Machine-learning estimates, not calculations

[surrogate DFT-r2SCAN] 4H-SiC (P63mc), migration of the manganese interstitial, q = +3: migration barrier = 2.96 eV
[surrogate DFT-HSE06] rutile TiO2 (P42/mnm), migration of the hydrogen interstitial, q = -1: migration barrier = 0.7 eV
[surrogate DFT-HSE06] HfSiO4 (I41/amd), Se migration by the vacancy mechanism, zircon-type, on O's site, paired with a vacancy of O, charge -2: migration barrier = 4.64 eV
[estimated DFT-r2SCAN] CdTe (F-43m), Ca migration by the vacancy mechanism, zinc-blende, on Cd's site, paired with a vacancy of Cd, charge -2: migration barrier = 1.32 eV
[ML-DFT-r2SCAN] β-Ga2O3 (C2/m), diffusion of the Cu_Ga-V_Ga complex, q = -5: migration barrier = 1.75 eV
[ML-predicted DFT-r2SCAN] polar orthorhombic HfO2 (Pca21), migration of the palladium interstitial, q = 0: migration barrier = 1.22 eV
[surrogate DFT-r2SCAN] Sc2O3 (Ia-3), Zr migration by the interstitial mechanism, bixbyite, charge +2: migration barrier = 2.24 eV